A fitted model's guesses (not calculations).

crystal	symmetry	functional	volume-normalised absorption cross-section of a small spherical particle in water over 700–1350 nm [μm²/μm³]
Hf₄BeAlB₆	Pmm2	ML-r²SCAN	5.81
V₁₂Ni₅As	Immm	ML-r²SCAN	3.21
Ti₃Ni₄Sn₃W₁₀	R3	ML-r²SCAN	3.60
Al₃CuAg₃Au₂	C2/m	ML-r²SCAN	3.47
Zr₁₄Bi₂As₁₁	R3̄	ML-r²SCAN	5.79
Zr₆Si₂Ag₆Pt₉	C2/m	ML-r²SCAN	4.60
Y4PtSe3	Cmmm	ML-r²SCAN	14.8
InZn₆O₈	Fm3̄m	ML-r²SCAN	16.8
Cs3Pt	P63/mcm	ML-r²SCAN	14.7
BaMg₂Ag₃	P6/mmm	ML-r²SCAN	3.31
Zn₃In₂NiPd₂₆	I4/mmm	ML-r²SCAN	3.65
Ti₃CuAl₃Ge₂	P6̄2m	ML-r²SCAN	4.38
Sr₂Mg₅Ga₅Ru₄	P3	ML-r²SCAN	5.88
CaHfAs₂	R3̄m	ML-r²SCAN	3.24
La₃Au₇B₂	R3̄m	ML-r²SCAN	5.37
ZnIn₉Bi₂	P4/mmm	ML-r²SCAN	1.42
BaIr₂Zn₂Si	P4/mmm	ML-r²SCAN	5.74
Zr4In6NiPt3	P31c	ML-r²SCAN	4.20
Zr₄NiCo	Cmmm	ML-r²SCAN	4.17
Sc₂OsZn	P4/mmm	ML-r²SCAN+rVV10	7.50
Ca3In2SnPd6	Pm	ML-r²SCAN	5.51
Mo4AuSiC2	P-6m2	ML-r²SCAN	3.85
La₈TmTeP₈	P3̄m1	ML-r²SCAN+rVV10	3.47
RhIrPt2	P4mm	ML-r²SCAN	1.45
Pd₈AgSi₂	Immm	ML-r²SCAN	4.43
Sc₄Ir₂Si	R3̄m	ML-r²SCAN	5.04
Ta₂Si₃As	Pmma	ML-r²SCAN	4.21
Bi₃PTe₂	C2/c	ML-r²SCAN+rVV10	2.28
MgTiFeZn	F4̄3m	ML-r²SCAN	6.01
CrMn₃Co₄	I4/mmm	ML-r²SCAN	3.45
Al3MgIn2	P4/mmm	ML-r²SCAN	0.99
MgAl₃	Pmm2	ML-r²SCAN	1.04